Learned estimates of DFT results for known or invented materials (not first-principles results):

Compound, Symmetry, Case, Functional, Result
rhombohedral O24 P6 Pd3 W1, No. 146, at 300 K, ML-r2SCAN, κ-weighted median phonon relaxation time 7 ps
SiGe (21.875% Ge)/SiGe (84.375% Ge) interface (substrate: Ge(001)), -, -, ML-HSE06 with spin–orbit coupling, predicted energy gap of the first layer 0.53 eV
tetragonal Ag2 Ge1 Mg1 Se4, No. 121, -, ML-r2SCAN+rVV10 and r2SCAN, intensity of the strongest infrared line 566 km/mol
rhombohedral Br1 I1 Mg4 N2, No. 166, -, ML-r2SCAN with spin–orbit coupling, valence-band spin-splitting constant 0.000 eV Å